Surrogate-model predictions

{"formula": "TiW(111) (Fd-3m) [bcc (111)] on a BaTiO3(210) (P4mm) substrate", "xc": "ML-predicted r2SCAN+rVV10", "remark": "this method failed a lab check: work of separation", "W_sep [J m⁻²]": 2.69}
{"formula": "Na(110) on SiO2(0001) (quartz structure)", "xc": "ML-predicted r2SCAN+rVV10", "remark": "this method failed a lab check: a work of adhesion's change between two substrates", "W_sep [J m⁻²]": 0.36}
{"formula": "MoP(0001) (P-6m2) on a ZnTe(110) (F-43m) substrate", "xc": "ML-predicted r2SCAN+rVV10", "remark": "this method failed a lab check: work of separation", "W_sep [J m⁻²]": 2.44}
{"formula": "Au(110) (Fm-3m) on a Pd(111) (Fm-3m) substrate", "xc": "ML-predicted r2SCAN+rVV10", "W_sep [J m⁻²]": 2.9}
{"formula": "ZnGeP2(110) (I-42d) on a KBrO3(11-20) (R3m) substrate", "xc": "ML-predicted r2SCAN+rVV10", "W_sep [J m⁻²]": 1.01}
{"formula": "TiN(100) (Fm-3m) on a Bi(01-12) (R-3m) substrate", "xc": "ML-predicted r2SCAN+rVV10", "W_sep [J m⁻²]": 0.77}
{"formula": "BaZnF4(010) (Cmc21) on a TlInTe2(110) (I4/mcm) substrate", "xc": "ML-predicted r2SCAN+rVV10", "W_sep [J m⁻²]": 0.39}
{"formula": "Ti6Ge5(010) (Ibam) on an YFeO3(100) (Pnma) substrate", "xc": "ML-predicted r2SCAN+rVV10", "remark": "this method failed a lab check: work of separation", "W_sep [J m⁻²]": 2.48}
{"formula": "Pb(111) (Fm-3m) on a TiO(20-1) (C2/m) substrate", "xc": "ML-predicted r2SCAN+rVV10", "W_sep [J m⁻²]": 1.38}
{"formula": "Cu3Ge(001) (Pmmn) on a ZrSiSe(001) (P4/nmm) substrate", "xc": "ML-predicted r2SCAN+rVV10", "W_sep [J m⁻²]": 0.75}
{"formula": "FeNi3(111) (Pm-3m) on a NbRh3(111) (Pm-3m) substrate", "xc": "ML-predicted r2SCAN+rVV10", "W_sep [J m⁻²]": 4.56}
{"formula": "C2/c Cu6Sn5(001) on Im-3m V(100)", "xc": "ML-predicted r2SCAN+rVV10", "W_sep [J m⁻²]": 3.43}
{"formula": "WC(10-10) (P-6m2) on a Zr3Al3C5(0001) (P63/mmc) substrate", "xc": "ML-predicted r2SCAN+rVV10", "W_sep [J m⁻²]": 3.9}
{"formula": "YbPd(110) (Pm-3m) on a Zr(10-10) (P63/mmc) substrate", "xc": "ML-predicted r2SCAN+rVV10", "W_sep [J m⁻²]": 2.73}
{"formula": "GdTaO4(001) (P2/c) on a HfO2(110) (Fm-3m) substrate", "xc": "ML-predicted r2SCAN+rVV10", "W_sep [J m⁻²]": 1.77}
{"formula": "Sc(0001) deposited on Ti2N(101)", "xc": "ML-predicted r2SCAN+rVV10", "remark": "this method has passed no lab check, and failed one on pairs that react", "W_sep [J m⁻²]": 3.04}